Rough figures, taken from calculations and perturbed at random

Q: What does approximate r²SCAN give for Sn hopping between interstitial positions in α-quartz silicon dioxide (neutral charge state) (remark: r2SCAN's barrier changed by +0.57 eV from the smaller supercell to the larger, so it may not be converged in the cell's size; The lowest form's or the saddle's largest moves, in the smaller cell and then in HSE06, add up to over 0.8 Å, so HSE06's value is less sure)?
A: The migration barrier (along [0 0 1]) is 1.08 eV.

Q: What does approximate HSE06 give for Cr migration by the interstitial mechanism in HfO2 in P21/c (monoclinic, charge +3, unpaired electrons: 3)?
A: The migration barrier (along [1 0 1]) is 2.61 eV.

Task: estimate the approximate HSE06 result for vacancy-assisted diffusion of substitutional Y on Ga sites in β-gallia (3- charge state) (remark: r2SCAN's barrier changed by +0.34 eV from the smaller supercell to the larger, so it may not be converged in the cell's size; In r2SCAN a form with the empty site further from the guest, or the host further rearranged, lies up to 0.2 eV below the lowest compact form).
Answer: migration barrier (along [0 1 0]) 2.01 eV

Task: estimate the approximate r²SCAN result for O hopping between interstitial positions in fcc iridium.
Answer: migration barrier (in all three dimensions) 2.13 eV

Q: What does approximate r²SCAN give for P migration by the interstitial mechanism in MgO in Fm-3m (rock-salt, charge -1)?
A: The migration barrier (in all three dimensions) is 1.59 eV.